Machine-learning estimates for materials that may not exist

ML-r2SCAN+rVV10 shifted to the HSE06 gap gives tetragonal Ca4Sb2Te (I-42d) a refractive index at long wavelengths of 2.97.

ML-r2SCAN gives orthorhombic BaY4Al5 (Immm) a daylight through a 10 nm film of 18.6 %.

ML-r2SCAN+rVV10 predicts that ScAl3 (110)/Cu2ZnSnS4 (100) has an interface dipole of -1.51 eV.

ML-r2SCAN predicts that tetragonal LiThSb2 (I4/mmm) has a reflectance (dip in reflectance) of 39.6 %.

ML-r2SCAN gives Sr2Ag4ZnIn3 (P-4m2) a permittivity at 633 nm (ε1) of -15.5.

ML-r2SCAN+rVV10 predicts that tetragonal Ba3Sr9Ca12Ge4S32 (I-4m2) has a hole mass (along c) of 3.1 m_e.

ML-r2SCAN gives triclinic Li3YMgTi5O14 (P-1) a vibrational free energy (100 K) of 72.1 meV/atom.

ML-r2SCAN shifted to the HSE06 gap gives monoclinic Sb9P6S8O12 (Pm) an onset of direct absorption at 1 per μm of 1.59 eV.